ML estimates for known or invented materials.

Within ML-r2SCAN, CaY4Bi2Ir8 (P2/m) is found to have an E_f of -0.62 eV per atom.
Within ML-r2SCAN, La3Al4Ge4 (C2/m) is found to have an E_f of -0.62 eV per atom.
orthorhombic ScBeRbTe₃ (#63) was studied in ML-r2SCAN+rVV10, where its E_f equals -1.13 eV per atom.
tetragonal Sb₂IrSi (#99) was studied in ML-r2SCAN, where its E_f equals -0.12 eV per atom.
monoclinic Zn₄Co₂La₃ (#10) was studied in ML-r2SCAN, where its E_f equals -0.18 eV per atom.
Within ML-HSE06, LaInO3 (Ibca) is found to have an E_f of -2.55 eV per atom.
Within ML-PBEsol, orthorhombic Ga₄NiTm (#63) is found to have an E_f of -0.56 eV per atom.
Within ML-r2SCAN, rhombohedral RhPtIr₄Mg₁₆ (#160) is found to have an E_f of -0.38 eV per atom.
Within ML-r2SCAN+U, MgMn3Br8 (P41212) is found to have an E_f of -1.37 eV per atom.
Within ML-r2SCAN, Ca2PtCo3 (Cm) is found to have an E_f of -0.18 eV per atom.
orthorhombic Pd₃IrHgAl₆Mg₃ (#62) was studied in ML-r2SCAN, where its E_f equals -0.60 eV per atom.
Within ML-r2SCAN, trigonal Zn₃Pt₂ (#164) is found to have an E_f of -0.50 eV per atom.
hexagonal Re₂Mo₃C₄ (#194) was studied in ML-r2SCAN, where its E_f equals -0.11 eV per atom.
orthorhombic FeNdCaO₄ (#63) was studied in ML-r2SCAN+rVV10, where its E_f equals -2.91 eV per atom.
Within ML-r2SCAN, monoclinic Si₆N₅ (#14) is found to have an E_f of -0.95 eV per atom.
La2Cu2As2Ir3O9 (P-42m) was studied in ML-r2SCAN, where its E_f equals -1.57 eV per atom.
Within ML-r2SCAN, hexagonal Sn₃Ti₁₀Sb₃ (#189) is found to have an E_f of -0.45 eV per atom.
Within ML-r2SCAN, triclinic Zn₇P₈PtS₂₄ (#2) is found to have an E_f of -0.51 eV per atom.
Within ML-r2SCAN+rVV10, rhombohedral La₈Ge₄PSe₃ (#166) is found to have an E_f of -1.61 eV per atom.
Within ML-r2SCAN+rVV10, monoclinic CaSn₂Br₆·5H₂O (#15) is found to have an E_f of -1.18 eV per atom.
tetragonal Pt₄Si (#129) was studied in ML-r2SCAN, where its E_f equals -0.46 eV per atom.
Within ML-r2SCAN, Ba3ZnAl4 (P63mc) is found to have an E_f of -0.27 eV per atom.
Within ML-r2SCAN, hexagonal ordered YTe₀.₂₅S₀.₇₅ (#194) is found to have an E_f of -2.10 eV per atom.
hexagonal V₂TiSrO₈ (#176) was studied in ML-r2SCAN, where its E_f equals -2.97 eV per atom.